crystal & space group & system & functional & remark & result \\
\hline
Cu2HgSiTe2Se2 & C2 & calcium substituting for mercury, under the most favorable growth conditions for the defect & ML-r2SCAN+rVV10 with HSE06 band edges & further charges may be stable & formation energy with Fermi level in mid gap 1.06 eV \\
TiPd7O16 & Immm & sodium substituting for palladium & an ML model of the study of a defect (r2SCAN, against HSE06's band edges) & further charges may be stable & defect's formation energy in mid-gap, under the growth that favours it 3.62 eV \\